CaSnO3/Sr0.5Pb0.5Sn0.75Ti0.25O3 on Ba0.5Sr0.5Hf0.75Ti0.25O3(001) by an ML model of a dielectric-dependent hybrid + spin-orbit coupling (remark: this method failed a lab check) => E_v(CaSnO3) - E_v(Sr0.5Pb0.5Sn0.75Ti0.25O3) -1.31 eV
Cu10BeSr7Si7 (P4/mmm) by ML-DFT-r2SCAN => Drude plasma frequency 3.71 eV
HfRu on CdS(0001) by ML-DFT-r2SCAN => interfacial energy γ 0.28 J m⁻²
AsH2F3 (Cmc21) by ML-DFT-HSE06 => predicted energy band gap 7.00 eV
Ga2H9C4N9 (Fd-3m), N antisite on the C site by ML-DFT-HSE06 (remark: further charges may be stable) => acceptor level (0/−) above E_v 2.27 eV
(0 1 1) ZrSc2Ge4S9 surface (P-1) by ML-r²SCAN+rVV10 => ionisation energy 5.51 eV
(1 0 0) Ba5As2O2 surface (Ima2), from the bulk band edges by ML-DFT-HSE06 => ionisation energy 2.19 eV
ThSiO4 (P42/mbc), S-on-O substitution, in the growth environment that most promotes this defect by ML-r²SCAN with HSE06 band edges (remark: further charges may be stable) => energy of defect formation with the Fermi level at the gap centre 1.91 eV
non-crystalline Sr19.9W11.6Ge4.7O63.9 by ML-r²SCAN+rVV10 (remark: a learned potential made the glass) => tensile modulus 46.1 GPa
Zr12Cu4C3N (Amm2) by ML-DFT-HSE06 => predicted energy band gap 0.00 eV
non-crystalline Ta17.4Bi11Ti3.9O67.7 by ML-DFT-r2SCAN (remark: a learned potential made the glass) => static relative permittivity ε_r 24.3
NbBa2N3 (C2/c) by ML-DFT-r2SCAN => predicted energy band gap 2.41 eV
Ca(110) on a Cu3NbSe4(110) substrate by ML-r²SCAN+rVV10 (remark: this method failed a lab check) => work of separation 1.78 J m⁻²
β-AlGa0.75In0.25O3–β-Al0.25In0.25Ga1.5O3 heterointerface, strained to β-Al0.75Ga1.25O3 (001) by an ML model of a dielectric-dependent hybrid + spin-orbit coupling (remark: this method failed a lab check) => E_v(β-AlIn0.25Ga0.75O3) - E_v(β-Al0.25In0.25Ga1.5O3) -0.16 eV
monolayer WSe2 on RuO2(110) by ML-r²SCAN+rVV10 => W_ad (unrelaxed) 0.42 J m⁻²
non-crystalline Hf28Si6.6O58.3N7.2 by ML-r²SCAN+rVV10 (remark: a learned potential made the glass) => density (d) 8.30 g/cc